Machine-learning estimates, not calculations

With estimated HSE06, we obtain for a defect pair of a Na interstitial defect and a Cr interstitial defect in quartz (silicon dioxide) [P3₂21, no. 154] an association energy (isolated defects minus complex) for (Crᵢ-Naᵢ)•• formed from Crᵢ• + Naᵢ• of -0.94 eV.
With ML-HSE06, we obtain for a defect pair of Zn substituting for C and Te substituting for Si in 3C-carborundum (remark: shallow levels aren't counted) a (+2/+1) thermodynamic transition level above the valence band edge of 0.25 eV.
Calculations on V_{Hf}-mediated Ag_{Hf} diffusion in hafnium dioxide [P2₁/c, no. 14] (monoclinic, 6- charge state) with surrogate HSE06 yield a migration barrier of 2.48 eV.
Calculations on In on Al's site next to interstitial Cu in α-Al2O3 [R-3c] with ML-HSE06 yield an association energy (isolated defects minus complex) for (In_{Al}-Cuᵢ)′ formed from In_{Al}× + Cuᵢ′ of 1.27 eV.
Calculations on a defect pair of W substituting for In and Mg substituting for Ga in indium gallium zinc oxide [P2/m, no. 10] (alloy with ordered site occupancy) with ML-predicted HSE06 yield an association energy (isolated defects minus complex) for neutral defects of 2.92 eV.
Calculations on a defect pair of an In monovacancy and As substituting for O in bixbyite indium sesquioxide [Ia-3, no. 206] with surrogate HSE06 yield an association energy (isolated defects minus complex) for neutral defects of 5.3 eV.
With ML-estimated HSE06, we obtain for a defect pair of Cu substituting for Ga and Be substituting for Ga in alpha-gallium(III) nitride an association energy (isolated defects minus complex) for (Be_{Ga}-Cu_{Ga})′′′ formed from Be_{Ga}′ + Cu_{Ga}′′ of -0.84 eV.
Calculations on a defect pair of F substituting for O and Ba substituting for Ga in monoclinic gallia with ML-predicted HSE06 yield an association energy (isolated defects minus complex) for (Ba_{Ga}-F_{O})• formed from Ba_{Ga}× + F_{O}• of 0.74 eV.